Machine-learning estimates for possibly hypothetical materials.

## HfTiO4 (P1)
ML-r²SCAN results
hole DOS mass m<sub>dh</sub>: 6.3 m₀

## NH<sub>4</sub>PO<sub>2</sub>F<sub>2</sub> (Pnma)
ML-r²SCAN+rVV10 results
hole DOS mass m<sub>dh</sub>: 10.0 m₀

## K<sub>3</sub>AgBr<sub>4</sub> (I4/mmm)
ML-r²SCAN+rVV10 results
hole DOS mass m<sub>dh</sub>: 3.12 m₀

## KBa<sub>2</sub>TcN<sub>4</sub> (Pmn2<sub>1</sub>)
ML-r²SCAN results
hole DOS mass m<sub>dh</sub>: 7.5 m₀

## Tl2PbIn2I6 (C2/m)
ML-r²SCAN+rVV10 results
hole DOS mass m<sub>dh</sub>: 0.98 m₀

## Rb3(Al12H12)Cl (R-3m)
ML-r²SCAN results
hole DOS mass m<sub>dh</sub>: 3.85 m₀

## Sr<sub>2</sub>CrSbS<sub>6</sub> (C2/m)
ML-r²SCAN+U results
hole DOS mass m<sub>dh</sub>: 1.63 m₀

## Cs<sub>3</sub>GeSe<sub>3</sub> (C2/m)
ML-r²SCAN+rVV10 results
hole DOS mass m<sub>dh</sub>: 2.76 m₀